Rough figures, taken from calculations and perturbed at random.

Result for a WSe₂/Mo₀.₂₅W₀.₇₅Se₂ heterobilayer, approximate r2SCAN+rVV10 with HSE06 band edges level, electron barrier from the lower sheet into the upper: about -0.11 eV.
Checked the approximate r2SCAN+rVV10 with HSE06 band edges valence offset (film less substrate) for monoclinic ZnAs₂(100) deposited on chalcopyrite CaGeN₂(001) and got about 1.09 eV.
Going by approximate HSE06 hybrid DFT, the transition level above valence band (-1/-2) for a Mg substitutional on Ge (Mg_{Ge}) in quartz-type GeO₂ should be 3.1 eV.
The activation energy of diffusion for Mn migration by the vacancy mechanism in Ta (Im-3m, bcc, on Ta's site, paired with a vacancy of Ta), according to approximate r2SCAN meta-GGA, is 3.89 eV.
If approximate r2SCAN meta-GGA is used for H in an interstitial position neighboring a vacancy on the Mg sublattice (Hᵢ–V_{Mg}) in rock-salt MgO, the resulting binding energy (positive if they attract) (v_Mg(-2) + H_i(+1) → v_Mg–H_i(-1)) is about 2.8 eV.
Question: For a substitutional S impurity (As or P site) at the In₀.₅Ga₀.₅P/GaAs(001) interface (1.56 x 10^14 cm^-2), what is the partition energy (inside In0.5Ga0.5P less inside GaAs) in approximate HSE06 hybrid DFT? Answer: -0.26 eV.
The short answer is that the approximate r2SCAN+rVV10 with HSE06 band edges hole barrier from the lower sheet into the upper for a PtSeTe/MoSe₂ heterobilayer (remark: this method failed a lab check: barrier for holes) is -0.26 eV.
